# A fitted model's guesses for known or invented materials

We ran ML-r2SCAN+rVV10 on glassy Si₀.₇₈Hf₀.₂₂O₀.₈₉₈N₀.₇₃₅ (remark: a learned potential made the glass) and found that its ΔEf is -2.17 eV/atom.

We ran ML-r2SCAN+rVV10 on glassy As₁₁Sb₂₅Te₄₂S₂₂ (remark: a learned potential made the glass) and found that its ΔEf is -0.03 eV/atom.

We ran ML-r2SCAN+rVV10 on amorphous Zr38Se62 (remark: a learned potential made the glass) and found that its ΔEf is -1.36 eV/atom.

When amorphous C67H21W12 at 2.274 g/cm³ is calculated with ML-r2SCAN+rVV10 (remark: a learned potential made the glass), the ΔEf is 0.34 eV/atom.

When glassy (ZrO₂)₀.₈₅₁(Al₂O₃)₀.₁₄₉ is calculated with ML-r2SCAN+rVV10 (remark: a learned potential made the glass), the ΔEf is -3.56 eV/atom.

We ran ML-r2SCAN+rVV10 on amorphous Ta74Hf17Ti9 oxide (remark: a learned potential made the glass) and found that its ΔEf is -3.16 eV/atom.

We ran ML-r2SCAN+rVV10 on amorphous La55Al41Si4 oxide (remark: a learned potential made the glass) and found that its ΔEf is -3.52 eV/atom.

When glassy Nb₇₅H₂₅ (at.%, mass density 2.074 g cm⁻³) is calculated with ML-r2SCAN+rVV10 (remark: a learned potential made the glass), the ΔEf is 0.06 eV/atom.